{"compound": "CaAgAs", "space_group": "P6_3mc, #186", "method": "ML-r2SCAN and r2SCAN+rVV10", "static εr": 21.4}
{"compound": "C14H13BrO4", "space_group": "P-1, #2", "method": "ML-r2SCAN and r2SCAN+rVV10", "static εr": 3.95}
{"compound": "ZrNbTe3N", "space_group": "P2_1, #4", "method": "ML-HSE06", "static εr": 19.7}
{"compound": "Ge2Si5As", "space_group": "P-3m1, #164", "method": "ML-r2SCAN", "static εr": 11.5}
{"compound": "SrCa2AlN3", "space_group": "P2_1/c, #14", "method": "ML-r2SCAN", "static εr": 18.6}
{"compound": "AgPS2", "space_group": "P2_1/c, #14", "method": "ML-r2SCAN", "static εr": 9.8}
{"compound": "VO(TeO3)", "space_group": "P21/c", "method": "ML-PBEsol+U", "static εr": 14.7}
{"compound": "AlAsTe", "space_group": "Pnma, #62", "method": "ML-r2SCAN", "static εr": 11.5}